{"formula": "In0.5625Ga0.4375As/Al0.625Ga0.375As0.4375Sb0.5625 heterojunction on a (110) GaSb substrate", "xc": "ML-HSE06 + SOC", "remark": "this method failed a lab check", "conduction band lineup (Al0.625Ga0.375As0.4375Sb0.5625 measured from In0.5625Ga0.4375As) [eV]": 1.09}
{"formula": "In0.0625Ga0.9375As/GaAs0.9375P0.0625 heterojunction on a (110) GaP substrate", "xc": "ML-HSE06 + SOC", "remark": "this method failed a lab check", "conduction band lineup (GaAs0.9375P0.0625 measured from In0.0625Ga0.9375As) [eV]": 0.11}
{"formula": "InP/Al0.0625Ga0.9375As0.0625Sb0.9375 on InP(001)", "xc": "ML-HSE06 + SOC", "remark": "this method failed a lab check", "conduction band lineup (Al0.0625Ga0.9375As0.0625Sb0.9375 measured from InP) [eV]": 0.53}
{"formula": "Al0.3125Ga0.6875As0.875P0.125/InP heterojunction on a (001) In0.375Al0.625As substrate", "xc": "ML-HSE06 + SOC", "remark": "this method failed a lab check", "conduction band lineup (InP measured from Al0.3125Ga0.6875As0.875P0.125) [eV]": -0.29}
{"formula": "In0.4375Ga0.5625As0.6875P0.3125/GaAs0.9375P0.0625 heterojunction on a (001) InP substrate", "xc": "ML-HSE06 + SOC", "remark": "this method failed a lab check", "conduction band lineup (GaAs0.9375P0.0625 measured from In0.4375Ga0.5625As0.6875P0.3125) [eV]": 0.08}
{"formula": "Al0.3125Ga0.6875As/In0.25Al0.75As0.75Sb0.25 heterojunction on a (001) GaAs substrate", "xc": "ML-HSE06 + SOC", "remark": "this method failed a lab check", "conduction band lineup (In0.25Al0.75As0.75Sb0.25 measured from Al0.3125Ga0.6875As) [eV]": -0.14}
{"formula": "GaP/Zn0.875Mg0.125S0.125Se0.875 heterojunction on a (001) ZnSe substrate", "xc": "ML-HSE06 + SOC", "remark": "this method failed a lab check", "conduction band lineup (Zn0.875Mg0.125S0.125Se0.875 measured from GaP) [eV]": 0.05}
{"formula": "AlAs0.25P0.75/In0.1875Al0.375Ga0.4375P heterojunction on a (001) GaAs substrate", "xc": "ML-HSE06 + SOC", "remark": "this method failed a lab check", "conduction band lineup (In0.1875Al0.375Ga0.4375P measured from AlAs0.25P0.75) [eV]": 0.27}
{"formula": "Si0.8125Ge0.1875/Si0.78125Ge0.09375Sn0.125 heterojunction on a (001) Si substrate", "xc": "ML-HSE06 + SOC", "remark": "this method failed a lab check", "conduction band lineup (Si0.78125Ge0.09375Sn0.125 measured from Si0.8125Ge0.1875) [eV]": -0.07}
{"formula": "In0.6875Al0.3125P/GaAs0.75P0.25 on GaAs0.1875P0.8125(110)", "xc": "ML-HSE06 + SOC", "remark": "this method failed a lab check", "conduction band lineup (GaAs0.75P0.25 measured from In0.6875Al0.3125P) [eV]": 0.38}
{"formula": "Si0.15625Ge0.84375/Si0.90625Ge0.09375 heterojunction on a (110) Si0.5Ge0.5 substrate", "xc": "ML-HSE06 + SOC", "remark": "this method failed a lab check", "conduction band lineup (Si0.90625Ge0.09375 measured from Si0.15625Ge0.84375) [eV]": -0.35}
{"formula": "Al0.125Ga0.875As0.0625P0.9375/GaP on AlP(110)", "xc": "ML-HSE06 + SOC", "remark": "this method failed a lab check", "conduction band lineup (GaP measured from Al0.125Ga0.875As0.0625P0.9375) [eV]": 0.05}
{"formula": "InP/MgSe heterojunction on a (001) InP substrate", "xc": "ML-HSE06 + SOC", "remark": "this method failed a lab check", "conduction band lineup (MgSe measured from InP) [eV]": 0.79}
{"formula": "Ge0.96875Sn0.03125/ZnS0.625Se0.1875Te0.1875 on AlAs(110)", "xc": "ML-HSE06 + SOC", "remark": "this method failed a lab check", "conduction band lineup (ZnS0.625Se0.1875Te0.1875 measured from Ge0.96875Sn0.03125) [eV]": 0.11}
{"formula": "In0.8125Ga0.1875As0.3125P0.6875/InP on GaSb(001)", "xc": "ML-HSE06 + SOC", "remark": "this method failed a lab check", "conduction band lineup (InP measured from In0.8125Ga0.1875As0.3125P0.6875) [eV]": 0.15}
{"formula": "GaSb/Al0.4375Ga0.5625N heterojunction on a (0001) GaN substrate", "xc": "ML-HSE06 + SOC", "remark": "this method failed a lab check", "conduction band lineup (Al0.4375Ga0.5625N measured from GaSb) [eV]": 0.49}